Predictions of a model fitted to DFT for possibly hypothetical materials:

Compound & Symmetry & Method & Result \\
\hline
Cu$_{2}$NbSiO$_{6}$ & P1 & ML-r2SCAN meta-GGA & α$_{V}$/3 at 300 K 7.5 ppm/K \\
amorphous 73.6SiO$_{2}$·22.8MgO·3.6Sc$_{2}$O$_{3}$ & - & an ML model of a learned potential & ρ$_{mass}$ 2.43 g/cm^3 \\
Fr$_{3}$O$_{4}$At & Imm2 & ML-DD-r²SCANH with spin-orbit coupling & estimated band-gap energy 4.37 eV \\
4H SiC(0001)B/I4$_{1}$/a NbO$_{2}$(100) heterojunction & - & ML-r²SCAN+rVV10 with HSE06 band edges & ΔE$_{v}$ (SiC relative to NbO$_{2}$) -0.63 eV \\